Compound  Functional  Remark  Electron barrier from the first layer into the second [eV]
interface of GaAs with Al0.0625Ga0.9375As0.6875P0.125Sb0.1875 grown on GaAs(110)  ML-HSE06 with spin–orbit coupling  this method failed a lab check  0.14
interface of In0.125Al0.75Ga0.125N with In0.125Al0.4375Ga0.4375N grown on GaN(0001)  ML-HSE06 with spin–orbit coupling  this method failed a lab check  -0.38
interface of Cd0.8125Zn0.1875Se with InAs grown on InAs(001)  ML-HSE06 with spin–orbit coupling  this method failed a lab check  -0.37
interface of GaAs with AlP0.4375As0.5625 grown on GaAs0.25P0.75(001)  ML-HSE06 with spin–orbit coupling  this method failed a lab check  -0.43
interface of In0.0625Al0.5625Ga0.375Sb with CdSe grown on Zn0.9375Mg0.0625Te(110)  ML-HSE06 with spin–orbit coupling  this method failed a lab check  -1.16
Si/Si0.59375Ge0.40625 on Ge(001)  ML-HSE06 with spin–orbit coupling  this method failed a lab check  0.34
interface of AlSb0.125P0.875 with AlP0.125As0.875 grown on Ge(110)  ML-HSE06 with spin–orbit coupling  this method failed a lab check  0.23
interface of Ga0.0625Al0.9375As with ZnS0.5Se0.125Te0.375 grown on Si0.84375Ge0.15625(001)  ML-HSE06 with spin–orbit coupling  this method failed a lab check  0.18
interface of Zn0.75Cd0.25Se0.25Te0.75 with CdSe grown on Cd0.5625Mg0.4375S(001)  ML-HSE06 with spin–orbit coupling  this method failed a lab check  -1.05
interface of AlSb with Ga0.375In0.625P grown on InP(110)  ML-HSE06 with spin–orbit coupling  this method failed a lab check  -0.46
interface of Ga0.125In0.875As with In0.125Al0.6875Ga0.1875As0.625Sb0.375 grown on InAs(110)  ML-HSE06 with spin–orbit coupling  this method failed a lab check  0.93
interface of AlSb with Al0.1875In0.8125P grown on InP(110)  ML-HSE06 with spin–orbit coupling  this method failed a lab check  -0.28
interface of Cd0.8125Zn0.1875Se with Ga0.625In0.375As grown on In0.75Al0.25P(001)  ML-HSE06 with spin–orbit coupling  this method failed a lab check  0.06
Si0.125Ge0.875/In0.625Al0.25Ga0.125P on GaAs(001)  ML-HSE06 with spin–orbit coupling  this method failed a lab check  0.23
interface of GaSb0.125As0.875 with MgSe0.1875S0.8125 grown on GaAs(110)  ML-HSE06 with spin–orbit coupling  this method failed a lab check  0.49
interface of In0.375Al0.0625Ga0.5625P with Ga0.75Al0.25As grown on GaAs(001)  ML-HSE06 with spin–orbit coupling  this method failed a lab check  -0.08
interface of Ga0.1875In0.8125As with In0.5Al0.5As0.5625P0.4375 grown on In0.6875Ga0.3125As(001)  ML-HSE06 with spin–orbit coupling  this method failed a lab check  0.84
interface of In0.0625Al0.8125Ga0.125As0.3125Sb0.6875 with Ga0.25Al0.75P grown on GaAs(110)  ML-HSE06 with spin–orbit coupling  this method failed a lab check  0.17
interface of In0.1875Al0.125Ga0.6875N with Ga0.5Al0.5N grown on AlN(10−10)  ML-HSE06 with spin–orbit coupling  this method failed a lab check  0.97
In0.1875Ga0.8125As0.0625Sb0.9375/In0.0625Al0.9375As on InP(001)  ML-HSE06 with spin–orbit coupling  this method failed a lab check  -0.08
interface of Ga0.75Al0.25N with Al0.875In0.125N grown on In0.1Ga0.9N(0001)  ML-HSE06 with spin–orbit coupling  this method failed a lab check  0.38
interface of In0.4375Al0.125Ga0.4375As with Ga0.6875Al0.3125As grown on InP(001)  ML-HSE06 with spin–orbit coupling  this method failed a lab check  0.33
interface of GaSb with AlSb0.75As0.25 grown on InP(001)  ML-HSE06 with spin–orbit coupling  this method failed a lab check  -0.06
interface of ZnTe0.625Se0.375 with In0.1875Al0.3125Ga0.5Sb grown on GaSb(001)  ML-HSE06 with spin–orbit coupling  this method failed a lab check  0.10